ML-r2SCAN predicts that glassy Ga₀.₈₃Y₀.₁₇Ox (remark: a learned potential made the glass) has a low-frequency dielectric constant of 12.5. ML-r2SCAN gives amorphous B59Ta19Na17Al5 oxide (remark: a learned potential made the glass) a low-frequency dielectric constant of 7.03. ML-r2SCAN gives amorphous Si58Al42 oxynitride with 6% N (remark: a learned potential made the glass) a low-frequency dielectric constant of 5.59. ML-r2SCAN predicts that amorphous Al82Ni14Ti4 oxide (remark: a learned potential made the glass) has a low-frequency dielectric constant of 9.5. ML-r2SCAN predicts that amorphous Sb52S21Te27 (remark: a learned potential made the glass) has a low-frequency dielectric constant of 38.6. ML-r2SCAN predicts that glassy aluminum titanium silicon oxynitride (Al₀.₅₉Ti₀.₂₅Si₀.₁₆O₀.₆₈₂N₀.₆₈₂) (remark: a learned potential made the glass) has a low-frequency dielectric constant of 13.5. ML-r2SCAN gives glassy silicon-nitrogen-hydrogen (70 at.% Si, 7 at.% N and 23 at.% H, 2.088 g/cc) (remark: a learned potential made the glass) a low-frequency dielectric constant of 12.7. ML-r2SCAN gives glassy Mg₀.₆₄Ta₀.₃₆O₁.₅₄ (remark: a learned potential made the glass) a low-frequency dielectric constant of 14.4.